* PtLuSi [F-43m]: ML-DFT (r2SCAN) Debye temperature (ΘD) 233 K
* Y2CoCu16 [R3m]: ML-DFT (r2SCAN) Debye temperature (ΘD) 338 K
* SnZr [Cmcm]: ML-DFT (r2SCAN) Debye temperature (ΘD) 269 K
* Al3CuLa [I-4m2]: ML-DFT (r2SCAN) Debye temperature (ΘD) 408 K
* Pt6CoTe [P4/mmm]: ML-DFT (r2SCAN) Debye temperature (ΘD) 221 K
* Ba14Ca10Zn6Ge3Rh15 [P-1]: ML-DFT (r2SCAN) Debye temperature (ΘD) 181 K
* Sn5Co6Ta3 [Immm]: ML-DFT (r2SCAN) Debye temperature (ΘD) 344 K
* NaH2PO3 [C2/m]: ML-DFT (r2SCAN) Debye temperature (ΘD) 403 K
* TlCdLa [P63/mmc]: ML-DFT (r2SCAN) Debye temperature (ΘD) 210 K
* Zr3InN2 [P63/mmc]: ML-DFT (r2SCAN) Debye temperature (ΘD) 492 K
* Cs2S [P63/mmc]: ML-r2SCAN+rVV10 Debye temperature (ΘD) 137 K
* Ca3Ni9Sb3PdPt2 [Pmmm]: ML-DFT (r2SCAN) Debye temperature (ΘD) 331 K
* NiTa4Rh [Cmmm]: ML-DFT (r2SCAN) Debye temperature (ΘD) 307 K
* RhZnVSi [F-43m]: ML-DFT (r2SCAN) Debye temperature (ΘD) 403 K
* IrYO4 [C2/c]: ML-r2SCAN+U Debye temperature (ΘD) 439 K
* PdPO4·H2O [C2/c]: ML-DFT (r2SCAN) Debye temperature (ΘD) 462 K
* AgZn2P2O [C2/m]: ML-DFT (r2SCAN) Debye temperature (ΘD) 288 K
* Ru3In [P-1]: ML-DFT (r2SCAN) Debye temperature (ΘD) 384 K
* NaCrSe8V2 [P1]: ML-r2SCAN+U Debye temperature (ΘD) 191 K
* InTiRu2 [Fm-3m]: ML-DFT (r2SCAN) Debye temperature (ΘD) 389 K
* CoFeCaP2 [I-4m2]: ML-DFT (r2SCAN) Debye temperature (ΘD) 496 K
* Li2GeSeS2 [Cmc21]: ML-DFT (r2SCAN) Debye temperature (ΘD) 285 K
* GeCrN2 [P21/c]: ML-DFT (r2SCAN) Debye temperature (ΘD) 572 K
* Bi2Ti3Zr [C2/m]: ML-DFT (r2SCAN) Debye temperature (ΘD) 246 K